compound, symmetry, theory, interband contribution to ε2 at 3 eV
Y3Be3Ni7Ge3B3, I4mm, ML-r²SCAN, 10
Zr2Pd6Si, C2/m, ML-r²SCAN, 16
LaRu2Ga5, "Immm, orthorhombic", ML-r²SCAN, 11
YNb5C4, "C2/m, monoclinic", ML-r²SCAN, 14